Q: What does ML-r²SCAN give for Zr3Zn3Ga8 (Immm)?
A: The interband part of Im ε(ω) at a photon energy of 0.75 eV is 56.

Task: estimate the ML-r²SCAN result for Ta2AlC (tantalum aluminum carbide) (R3m, No. 160).
Answer: product of resistivity and electron mean free path along the most favourable axis 10.0 ×10⁻¹⁶ Ω m²

Q: What does ML-r²SCAN give for intermetallic Sr2ZnPd4Al3 (P-4m2, No. 115)?
A: The smallest principal plasma frequency is 3.98 eV.

Q: What does ML-r²SCAN give for a neutral Ag vacancy in Ag3Zn2Ga (P-3m1) (Ag-rich)?
A: The formation energy before geometry optimization is 0.508 eV.

Task: estimate the ML-r²SCAN result for KCaH3 (Pm-3m) (at 300 K).
Answer: four-phonon percentage of the total scattering rate of heat-carrying phonons 29.1

Task: estimate the ML-r²SCAN+rVV10 and r²SCAN result for Ba2CuSi2O7 (P32, No. 145).
Answer: max. piezo charge constant d (shear mode) 6.3 pC/N

Q: What does ML-r²SCAN give for AcTaO4 (C2/c)?
A: The net magnetic moment μ is 0.000 μ_B/atom.

Q: What does ML-r²SCAN give for intermetallic Th6Nb9Cr20Co10 (P-3m1, No. 164)?
A: The interconnect figure of merit ρλ is 31.0 ×10⁻¹⁶ Ω m².

Q: What does ML-r²SCAN give for intermetallic Ba2NiAu (Amm2, No. 38)?
A: The E is 31.3 GPa.

Task: estimate the ML-r²SCAN result for Ti5Fe2SiC5 (P4/mmm, No. 123).
Answer: largest site-resolved magnetic moment 2.21 μ_B

Task: estimate the ML-r²SCAN result for NiGa4 (P-421c).
Answer: ratio of absorption cross-section to particle volume for a small sphere suspended in water at wavelengths of 700 to 1350 nm 3.03 μm²/μm³

Task: estimate the ML-r²SCAN result for Au5AgPb3 (P63/mcm).
Answer: second-order elastic constant C33 117 GPa

Q: What does ML-r²SCAN give for intermetallic Mo8Pd (I4/mmm, No. 139)?
A: The transverse wave speed c_T is 3.25 km s⁻¹.

Q: What does ML-r²SCAN give for Ca5Y10In3Ni2O5 (P3, No. 143)?
A: The transport spin polarization P_t is -2 %.

Q: What does ML-r²SCAN give for intermetallic Ca2Pt2Al3Sn (Cm, No. 8)?
A: The second-order elastic constant C12 is 43 GPa.

Q: What does ML-r²SCANh give for Mg5CdN4 (Pmmn)?
A: The net magnetic moment μ is 0.000 μ_B/atom.